Estimated by a model fitted to DFT

cubic HoTl(110) on cubic SrTiO3(110) by ML-predicted r²SCAN+rVV10 (remark: this method failed a lab check: work of separation) => work of separation 2.2 J/m²
tetragonal TiGa3(001) on trigonal MgO2H2(0001) by ML-predicted r²SCAN+rVV10 (remark: this method failed a lab check: work of separation) => work of separation 0.4 J/m²
orthorhombic PbO(100) on rhombohedral ZnPdF6(0001) by ML-predicted r²SCAN+rVV10 => work of separation 0.9 J/m²
marcasite-type CuSe2(010) on cubic RbBr(100) by ML-predicted r²SCAN+rVV10 (remark: this method failed a lab check: work of separation) => work of separation 0.2 J/m²
C40 NbGe2(0001) on tetragonal AgInSe2(110) by ML-predicted r²SCAN+rVV10 (remark: this method failed a lab check: work of separation) => work of separation 1.3 J/m²
orthorhombic ScAlO3(001) on antifluorite Na2Te(110) by ML-predicted r²SCAN+rVV10 => work of separation 0.9 J/m²
Fm-3m HfN(100) on Fm-3m SnTe(100) by ML-predicted r²SCAN+rVV10 (remark: this method failed a lab check: work of separation) => work of separation 1.5 J/m²
hexagonal CrSb(0001) on hexagonal PtSb(10-10) by ML-predicted r²SCAN+rVV10 => work of separation 2 J/m²
orthorhombic SrSnO3(001) on orthorhombic AlTaO4(010) by ML-predicted r²SCAN+rVV10 => work of separation 1.5 J/m²
Pm-3m CsCl(110) on P63/mmc AgAlO2(10-10) by ML-predicted r²SCAN+rVV10 => work of separation 0.4 J/m²
hexagonal Sr(0001) on orthorhombic Cu2GeTe3(101) by ML-predicted r²SCAN+rVV10 => work of separation 1.6 J/m²
Pm-3m NiAl(110) on Pm-3n Nb3Ge(110) by ML-predicted r²SCAN+rVV10 => work of separation 3.9 J/m²
tetragonal InBi(001) on hexagonal C(0001) by ML-predicted r²SCAN+rVV10 => work of separation 0.3 J/m²
hexagonal Ti(10-11) on monoclinic TiO(20-1) by ML-predicted r²SCAN+rVV10 => work of separation 3.4 J/m²
fcc Au(110) on hexagonal VP(10-10) by ML-predicted r²SCAN+rVV10 => work of separation 2.1 J/m²
ε-ZnO2H2(010) on trigonal SrMg2Sb2(10-11) by ML-predicted r²SCAN+rVV10 => work of separation 1.1 J/m²
Fm-3m Li2O(111) on I4/mmm Sr2ZnN2(001) by ML-predicted r²SCAN+rVV10 => work of separation 0.6 J/m²
Ba(110)/WO2(100) stack by ML-predicted r²SCAN+rVV10 (remark: this method has passed no lab check, and failed one on pairs that react) => work of separation 1.6 J/m²
hexagonal BN(0001) on cubic GaSb(111)A by ML-predicted r²SCAN+rVV10 => work of separation 0.3 J/m²
monoclinic AlNbO4(001) on trigonal MgO2H2(0001) by ML-predicted r²SCAN+rVV10 => work of separation 0.5 J/m²
F-43m ZnSe(100) on F-43m AlP(110) by ML-predicted r²SCAN+rVV10 => work of separation 1 J/m²
hexagonal BaAg5(10-10) on hexagonal BaAgP(10-10) by ML-predicted r²SCAN+rVV10 (remark: this method failed a lab check: work of separation) => work of separation 0.9 J/m²
Fm-3m Cu(111) on R-3m Ca2PI(10-14) by ML-predicted r²SCAN+rVV10 (remark: this method failed a lab check: work of separation) => work of separation 1.2 J/m²
orthorhombic V3B4(001) on tetragonal PdHg(101) by ML-predicted r²SCAN+rVV10 => work of separation 3.1 J/m²
orthorhombic Zn2SnO4(101) [spinel (111)] on orthorhombic AlGaN2(010) [wurtzite (10-10)] by ML-predicted r²SCAN+rVV10 => work of separation 2.2 J/m²
La(111)/SnO(001) stack by ML-predicted r²SCAN+rVV10 (remark: this method failed a lab check: a work of adhesion's change between two substrates) => work of separation 1 J/m²
tetragonal Pd4S(100) on cubic SrTiO3(110) by ML-predicted r²SCAN+rVV10 (remark: this method failed a lab check: work of separation) => work of separation 1.2 J/m²
hexagonal MoC(10-10) on tetragonal Nb5Se4(110) by ML-predicted r²SCAN+rVV10 => work of separation 2.1 J/m²
tetragonal TiAl(110) on hexagonal ZnS(10-10) by ML-predicted r²SCAN+rVV10 (remark: this method failed a lab check: work of separation) => work of separation 1.4 J/m²
C40 TaGe2(10-11) on tetragonal FeNi(100) by ML-predicted r²SCAN+rVV10 => work of separation 3.6 J/m²
hexagonal Tc(0001) on hexagonal Nb3Se4(10-10) by ML-predicted r²SCAN+rVV10 => work of separation 1.9 J/m²
cubic AlAs(100) on orthorhombic SrZnO2(001) by ML-predicted r²SCAN+rVV10 => work of separation 2 J/m²